Estimated by a model fitted to DFT

At the surrogate r2SCAN+rVV10 level, R-3m Bi(01-15) on I4/mcm W5Si3(110) shows a work of separation of 2.15 J/m^2.
According to surrogate r2SCAN+rVV10, the I4/mcm CoSn2(110)/Pmmn Cu3Sn(001) interface has a work of separation of 1.89 J/m^2.
At the surrogate r2SCAN+rVV10 level, the Pnnm CaBr2(110)/R-3m KErTe2(10-14) interface shows a work of separation of 0.53 J/m^2.
At the surrogate r2SCAN+rVV10 level, the P-3m1 Ta2C(0001)/R-3m Ba2PCl(0001) interface (remark: this method failed a lab check: work of separation) shows a work of separation of 0.87 J/m^2.
At the surrogate r2SCAN+rVV10 level, the Fm-3m Ir(110)/P6/mmm VB2(10-12) interface shows a work of separation of 5.42 J/m^2.
At the surrogate r2SCAN+rVV10 level, the I4/mmm In(110)/P6_3/mmc Ti2GaN(0001) interface shows a work of separation of 3 J/m^2.
According to surrogate r2SCAN+rVV10, the P2/c YTaO4(001)/R-3m NaN3(01-12) interface has a work of separation of 0.8 J/m^2.
At the surrogate r2SCAN+rVV10 level, the SrO-terminated SrTiO3(001)/Zr(0001) interface (remark: this method failed a lab check: a work of adhesion's change between two substrates) shows a work of separation of 1.69 J/m^2.
At the surrogate r2SCAN+rVV10 level, the Fm-3m Ir(111)/P6_3/mmc MnTe(0001) interface (remark: this method failed a lab check: work of separation) shows a work of separation of 2.05 J/m^2.
According to surrogate r2SCAN+rVV10, the Pnma LaYO3(100)/Pm-3m CsPbF3(110) interface has a work of separation of 0.87 J/m^2.
According to surrogate r2SCAN+rVV10, the PbF2(111)/Ta(110) interface (remark: this method failed a lab check: a work of adhesion's change between two substrates) has a work of separation of 1.79 J/m^2.
At the surrogate r2SCAN+rVV10 level, Cmcm YGe(001) on Pnma TiB(101) shows a work of separation of 2.64 J/m^2.
According to surrogate r2SCAN+rVV10, the P6_3/mmc Co(0001)/Pm-3m FeCo(110) interface has a work of separation of 4.89 J/m^2.
According to surrogate r2SCAN+rVV10, the Pm-3m FeRh(111)/R-3m GaGeTe(0001) interface (remark: this method failed a lab check: work of separation) has a work of separation of 1.01 J/m^2.
At the surrogate r2SCAN+rVV10 level, the Fm-3m Cu(111)/Fddd TiSi2(111) interface shows a work of separation of 2.57 J/m^2.
At the surrogate r2SCAN+rVV10 level, the Fd-3m MgCu2(111)/Pm-3m Ti3InN(111) interface shows a work of separation of 3.41 J/m^2.
According to surrogate r2SCAN+rVV10, the I4/mcm V5Si3(110)/Fm-3m RbH(110) interface (remark: this method failed a lab check: work of separation) has a work of separation of 0.95 J/m^2.
At the surrogate r2SCAN+rVV10 level, the Fm-3m NdSe(100)/P6_3/mmc C(0001) interface shows a work of separation of 0.42 J/m^2.
According to surrogate r2SCAN+rVV10, the Pm-3m NbO(110)/Cmcm ScSi(010) interface has a work of separation of 1.64 J/m^2.
At the surrogate r2SCAN+rVV10 level, the R-3m B6As(10-11)/Fm-3m HfO2(110) interface shows a work of separation of 0.95 J/m^2.
According to surrogate r2SCAN+rVV10, the I4/mmm HfH2(101)/Pnma TaVO5(100) interface (remark: this method failed a lab check: work of separation) has a work of separation of 1.41 J/m^2.
According to surrogate r2SCAN+rVV10, the Pm-3m MgPd(100)/P3_121 BiPO4(10-10) interface (remark: this method failed a lab check: work of separation) has a work of separation of 1.72 J/m^2.
At the surrogate r2SCAN+rVV10 level, the P4_2/mnm CrO2(100)/P4/mmm MnPt(101) interface shows a work of separation of 2.32 J/m^2.
At the surrogate r2SCAN+rVV10 level, Cmcm ZrSi2(001) on Pm-3m SrTl(100) shows a work of separation of 1.43 J/m^2.